Surrogate-model predictions

We ran ML-estimated HSE06 on Te in place of one O atom paired with a Cu atom at an interstitial site in polar orthorhombic HfO2 (remark: shallow levels aren't counted) and found that its position of the +7/+6 level above the VBM is 0.45 eV.